Learned estimates of DFT results for real and hypothetical materials

ML-r2SCAN+rVV10 predicts that CaPtO3(110) (Cmcm)/Si(110) (Fd-3m) has a dipole potential step across the interface of 0.49 eV.
ML-r2SCAN+rVV10 gives Cu2SiSe3(010) (Cc)/Te(10-10) (P3_121) a dipole potential step across the interface of 0.49 eV.
ML-r2SCAN+rVV10 predicts that CaNb2O4(100) (Pbcm)/YCuO2(10-10) (P6_3/mmc), coincidence cell 2 has a dipole potential step across the interface of 0.54 eV.
ML-r2SCAN+rVV10 gives ScPd3(110) (Pm-3m)/AgInS2(101) (I-42d) a dipole potential step across the interface of -1.06 eV.
ML-r2SCAN+rVV10 gives LaAlO3(01-12) (R-3c)/CrN(100) (Fm-3m) a dipole potential step across the interface of -2.04 eV.
ML-r2SCAN+rVV10 predicts that Lu2WO6(001) (P2/c)/Bi2O3(010) (P2_1/c) has a dipole potential step across the interface of 0.73 eV.
ML-r2SCAN+rVV10 gives CoPt(100) (P4/mmm)/Pr2O3(0001) (P-3m1) a dipole potential step across the interface of 1.14 eV.
ML-r2SCAN+rVV10 gives Cu(111) (Fm-3m)/As2Te3(001) (C2/m) a dipole potential step across the interface of 0.61 eV.
ML-r2SCAN+rVV10 gives Fm-3m Au(110) on I-42d AgInTe2(110) a dipole potential step across the interface of 0.35 eV.
ML-r2SCAN+rVV10 predicts that CaAl4O7(110) (C2/c)/LiF(100) (Fm-3m) has a dipole potential step across the interface of 0.89 eV.
ML-r2SCAN+rVV10 gives Im-3m Ta(110) on R3m BaTiO3(11-20), fit 2 a dipole potential step across the interface of 1.41 eV.
ML-r2SCAN+rVV10 gives BaMg2Bi2(0001) (P-3m1)/KMgF3(100) (Pm-3m) a dipole potential step across the interface of 1.25 eV.
ML-r2SCAN+rVV10 gives TiRu(100) (Pm-3m)/Al2O3(01-12) (R-3c), coincidence cell 2 a dipole potential step across the interface of 0.34 eV.
ML-r2SCAN+rVV10 predicts that MgPdF6(0001) (R-3)/HfO2(101) (P4_2/nmc) has a dipole potential step across the interface of 1.38 eV.
ML-r2SCAN+rVV10 gives BiFeO3(11-20) (R3c)/Bi2Al4O9(010) (Pbam) a dipole potential step across the interface of 0.89 eV.
ML-r2SCAN+rVV10 gives CeO2(111) (Fm-3m)/Ag2BaS2(0001) (P-3m1) a dipole potential step across the interface of -0.30 eV.